Surrogate-model predictions

{"formula": "beta-silicon nitride", "case": "defect pair of the Cr interstitial and a S substitutional on N", "xc": "estimated HSE06", "association energy (energy cost of separating the pair) for neutral defects [eV]": 1.5}
{"formula": "cuprite (copper(I) oxide)", "case": "defect pair of a Na substitutional on Cu and a C substitutional on Cu", "xc": "surrogate HSE06", "association energy (energy cost of separating the pair) for C(Cu)[-1] + Na(Cu)[0] → (C(Cu)–Na(Cu))[-1] [eV]": 0.54}
{"formula": "low quartz (silica)", "case": "defect pair of a missing Si atom and a Sn substitutional on Si", "xc": "ML-predicted HSE06", "association energy (energy cost of separating the pair) for Sn(Si)[0] + v(Si)[-2] → (Sn(Si)–v(Si))[-2] [eV]": 1.91}
{"formula": "monoclinic ZrO2", "sg": "P21/c", "case": "Sc on Zr's site next to a vacancy of Zr", "xc": "ML-HSE06", "association energy (energy cost of separating the pair) for Fermi level at the host's own trapped hole's level [eV]": -0.36}
{"formula": "HfSiO4", "sg": "I41/amd", "case": "Ga on Hf's site next to P on Si's site", "xc": "surrogate HSE06", "association energy (energy cost of separating the pair) for Fermi energy at the conduction band edge [eV]": -2.22}
{"formula": "indium phosphide", "case": "defect pair of an O substitutional on P and a Mo substitutional on In", "xc": "estimated HSE06", "association energy (energy cost of separating the pair) for Fermi energy at mid-gap [eV]": 0.28}
{"formula": "HfZrO4", "sg": "Pc", "case": "Si on Hf's site next to Te on O's site, an ordered alloy", "xc": "ML-predicted HSE06", "association energy (energy cost of separating the pair) for Si(Hf)[0] + Te(O)[0] → (Si(Hf)–Te(O))[0] [eV]": 1.88}
{"formula": "magnesium oxide", "case": "defect pair of the Cr interstitial and the Co interstitial", "xc": "surrogate HSE06", "association energy (energy cost of separating the pair) for Coᵢ[0] + Crᵢ[0] → (Coᵢ–Crᵢ)[0] [eV]": 0.76}
{"formula": "monoclinic hafnia", "case": "defect pair of a Mg substitutional on Hf and an As substitutional on O", "xc": "ML-predicted HSE06", "association energy (energy cost of separating the pair) for As(O)[+1] + Mg(Hf)[-2] → (As(O)–Mg(Hf))[-1] [eV]": 1.43}
{"formula": "cadmium telluride", "case": "defect pair of the F interstitial and a Cl substitutional on Te", "xc": "ML-predicted HSE06", "association energy (energy cost of separating the pair) for Fermi energy at the conduction band edge [eV]": 0.67}
{"formula": "β-Ga2O3", "sg": "C2/m", "case": "vacancy of Ga next to interstitial Li", "xc": "surrogate HSE06", "association energy (energy cost of separating the pair) for Fermi energy at mid-gap [eV]": 2.8}
{"formula": "bixbyite In2O3", "sg": "Ia-3", "case": "Br on O's site next to Mg on In's site", "xc": "ML-HSE06", "association energy (energy cost of separating the pair) for Br(O)[+1] + Mg(In)[-1] → (Br(O)–Mg(In))[0] [eV]": 0.88}
{"formula": "gallium nitride", "case": "defect pair of the Cl interstitial and antisite N on the Ga sublattice", "xc": "ML-estimated HSE06", "association energy (energy cost of separating the pair) for Fermi energy at mid-gap [eV]": 2.22}
{"formula": "cubic yttria", "sg": "Ia-3, #206", "case": "defect pair of the Mn interstitial and a missing Y atom", "xc": "ML-estimated HSE06", "association energy (energy cost of separating the pair) for v(Y)[-3] + Mnᵢ[0] → (v(Y)–Mnᵢ)[-3] [eV]": 0.94}
{"formula": "gallium arsenide", "case": "defect pair of a W substitutional on Ga and an In substitutional on Ga", "xc": "ML-estimated HSE06", "association energy (energy cost of separating the pair) for In(Ga)[0] + W(Ga)[+1] → (In(Ga)–W(Ga))[+1] [eV]": 0.06}
{"formula": "rutile titanium dioxide", "sg": "P4₂/mnm, #136", "case": "defect pair of a Te substitutional on O and a Be substitutional on Ti", "xc": "ML-HSE06", "association energy (energy cost of separating the pair) for neutral defects [eV]": 3.03}